Surrogate-model predictions.

[ML-DFT-r2SCAN] Cs2AgAl3F12 (R-3m, rhombohedral), (0001) slab: specific surface energy = 0.37 J m-2
[ML-DFT-r2SCAN] HfTiRh2 (P4/mmm, tetragonal), (102) slab: specific surface energy = 1.76 J m-2
[ML-DFT-r2SCAN] Ba6Ge2O5 (Pnma, orthorhombic), (100) slab: specific surface energy = 0.49 J m-2
[ML-DFT-r2SCAN] Ir3In4Ga4 (Immm, orthorhombic), (001) slab: specific surface energy = 0.89 J m-2
[ML-r²SCAN+rVV10] Mg8Bi7 (P-3m1, trigonal), (10-10) slab: specific surface energy = 0.45 J m-2
[ML-DFT-r2SCAN] Cs2AgIn2GaTe6 (C2/c, monoclinic), (130) slab: specific surface energy = 0.21 J m-2
[ML-DFT-r2SCAN] Pd4CaSi3 (P-6m2, hexagonal), (21-30) slab: specific surface energy = 1.20 J m-2
[ML-DFT-r2SCAN] aluminum antimonide (AlSb), (100) slab: specific surface energy = 0.88 J m-2
[ML-r²SCAN+rVV10] CuPt3CrS5 (P1), (13-1) surface: specific surface energy = 1.03 J m-2
[ML-r²SCAN+rVV10] BiW (Cmmm, orthorhombic), (110) slab: specific surface energy = 0.35 J m-2
[ML-DFT-r2SCAN] Ac7Zn7SiAu5 (Fm-3m, cubic), (311) slab: specific surface energy = 0.87 J m-2
[ML-r²SCAN+rVV10] InSCl (R3m), (0001) surface: specific surface energy = 0.11 J m-2